Rough figures, taken from calculations and perturbed at random

diamond (carbon), Mg–H defect pair (Mg_C–Hᵢ) | approximate DFT-HSE06 | binding energy (positive if they attract) (Mg_C(0) + H_i(0) → Mg_C–H_i(0)): 3.68 eV
aluminum nitride, V_Al-mediated Si_Al diffusion, q = -2 | approximate DFT-r2SCAN | migration barrier (within the (0 0 1) plane): 2.92 eV
ferroelectric orthorhombic hafnia, Sc–Ta defect pair (ScHf–TaHf) | approximate DFT-HSE06 | binding energy (positive if they attract) (Sc_Hf(-1) + Ta_Hf(-1) → Sc_Hf–Ta_Hf(-2)): -0.13 eV
quartz (silicon dioxide) (space group P3₂21), Mg–Sn defect pair (MgSi–SnSi) | approximate DFT-HSE06 (remark: the host may rearrange around Mg_Si–Sn_Si(0); the host may rearrange around Mg_Si(0)) | binding energy (positive if they attract) (between neutral defects): 1.45 eV
hexagonal lanthana (space group P3̄m1), H–H defect pair (Hᵢ–Hᵢ) | approximate DFT-HSE06 | binding energy (positive if they attract) (between neutral defects): 3.54 eV
HZO (space group Pc), Mg–vacancy defect pair (MgHf–VO), an ordered alloy | approximate DFT-HSE06 | binding energy (positive if they attract) (Fermi level at mid-gap): 1.18 eV
3C-silicon carbide, V_Si-mediated O_Si diffusion, q = 0, unpaired electrons: 2 | approximate DFT-HSE06 (remark: The search reached its limit of time before it had tried every likely hop, so a lower path is likelier than usual; In r2SCAN the search met a form with two or more host atoms on other elements' sites, 4.7 eV under the path's top; The r2SCAN search in 128 sites also met a path whose top is at only about 6.1 eV; If the spin changes on the way, to 0 unpaired electrons, the barrier in r2SCAN could be as low as 4.90 eV, or lower if opposite spins part; If the spin changes on the way, to 0 unpaired electrons, the barrier in HSE06 could be as low as 5.23 eV, or lower if opposite spins part; In r2SCAN, in the smaller cell, this record's own spin lies at only 5.03 eV at the highest saddle of the path with 0 unpaired electrons) | migration barrier (in all three dimensions): 6.93 eV
β-Ga2O3 (space group C2/m), Li on Ga's site next to a vacancy of O | approximate DFT-HSE06 | binding energy (positive if they attract) (Fermi level at mid-gap): 2.55 eV
monoclinic zirconium dioxide (space group P2₁/c), Sr–Ta defect pair (SrZr–TaZr) | approximate DFT-HSE06 (remark: the host may rearrange around Sr_Zr–Ta_Zr(+1); the host may rearrange around Sr_Zr(0)) | binding energy (positive if they attract) (Sr_Zr(0) + Ta_Zr(+1) → Sr_Zr–Ta_Zr(+1)): 0.27 eV
CdTe (space group F-43m), As migration by the interstitial mechanism, zinc-blende, charge -1 | approximate DFT-HSE06 | migration barrier (in all three dimensions): 0.49 eV
IGZO (space group P2/m), Li–Sn defect pair (LiZn–SnIn), an ordered alloy | approximate DFT-HSE06 | binding energy (positive if they attract) (Li_Zn(0) + Sn_In(+1) → Li_Zn–Sn_In(+1)): -0.03 eV
rhombohedral LAO, Inᵢ migration, q = +3 | approximate DFT-r2SCAN (remark: The lowest form distorts the whole of the smaller supercell, so paths through it had only the larger one's lighter search) | migration barrier (in all three dimensions): 0.98 eV